Surrogate-model predictions

When the complex formed by substitutional Al on the Ti site and vanadium at an interstitial site in tetragonal SrTiO3 in I4/mcm is calculated with ML-predicted HSE, the pairing energy (energy cost of separating the pair) for neutral pair from neutral constituents is 2.9 eV. When an In–Se defect pair (In(Ga)–Se(O)) in beta-Ga2O3 in C2/m is calculated with surrogate HSE, the pairing energy (energy cost of separating the pair) for (In(Ga)-Se(O))^{••••} formed from In(Ga)^{×} + Se(O)^{••••} is -0.13 eV. When a Mo–H defect pair (Mo(Al)–H(i)) in w-AlN is calculated with ML-predicted HSE, the pairing energy (energy cost of separating the pair) for neutral pair from neutral constituents is 2.55 eV. When a C–Fe defect pair (C(O)–Fe(Sc)) in cubic Sc2O3 is calculated with ML-predicted HSE, the pairing energy (energy cost of separating the pair) for neutral pair from neutral constituents is 1.87 eV. We ran ML-HSE on a Ta–Ti defect pair (Ta(Mo)–Ti(Mo)) in 2H-MoS2 and found that its pairing energy (energy cost of separating the pair) for EF at the CBM is -1.01 eV. We ran ML-HSE on a Si–N defect pair (Si(In)–N(i)) in CuAu-type In0.5Ga0.5As (an ordered alloy) and found that its pairing energy (energy cost of separating the pair) for neutral pair from neutral constituents is 1.17 eV. We ran estimated HSE on As on Zr's site next to Be on Hf's site in HfZrO4 in Pc (an ordered alloy) and found that its pairing energy (energy cost of separating the pair) for EF at the CBM is -0.24 eV. When a Lu–F defect pair (Lu(Si)–F(i)) in sinoite (Si2N2O) is calculated with surrogate HSE, the pairing energy (energy cost of separating the pair) for neutral pair from neutral constituents is 1.6 eV. When a N–Zr defect pair (N(O)–Zr(i)) in monoclinic ZrO2 is calculated with ML-estimated HSE, the pairing energy (energy cost of separating the pair) for (N(O)-Zr(i))^{•••••••} formed from N(O)^{•••} + Zr(i)^{••••} is -1.47 eV. We ran surrogate HSE on a Ge–Zn defect pair (Ge(Si)–Zn(Si)) in low quartz (SiO2) and found that its pairing energy (energy cost of separating the pair) for (Ge(Si)-Zn(Si))^{×} formed from Ge(Si)^{×} + Zn(Si)^{×} is 0.26 eV. We ran ML-HSE on a F–Co defect pair (F(O)–Co(i)) in m-HfO2 and found that its pairing energy (energy cost of separating the pair) for (F(O)-Co(i))^{×} formed from F(O)^{•} + Co(i)′ is 0.57 eV. When a F–Mn defect pair (F(i)–Mn(i)) in zincblende Si0.5Ge0.5 (an ordered alloy) is calculated with surrogate HSE, the pairing energy (energy cost of separating the pair) for neutral pair from neutral constituents is 1.57 eV. When As on Ga's site next to Cl on N's site in wurtzite GaN in P63mc is calculated with ML-predicted HSE, the pairing energy (energy cost of separating the pair) for neutral pair from neutral constituents is 1.16 eV. We ran surrogate HSE on Ga on Si's site next to interstitial Na in beta-Si3N4 in P63/m and found that its pairing energy (energy cost of separating the pair) for (Ga(Si)-Na(i))^{×} formed from Ga(Si)′ + Na(i)^{•} is 0.78 eV. When a P–Cr defect pair (P(Si)–Cr(i)) in 4H-SiC is calculated with ML-estimated HSE, the pairing energy (energy cost of separating the pair) for (P(Si)-Cr(i))^{•••} formed from P(Si)^{•} + Cr(i)^{••} is -1.02 eV. We ran surrogate HSE on a Ge–N defect pair (Ge(La)–N(O)) in hexagonal La2O3 in P-3m1 and found that its pairing energy (energy cost of separating the pair) for (Ge(La)-N(O))^{•••} formed from Ge(La)^{•} + N(O)^{••} is 1.02 eV.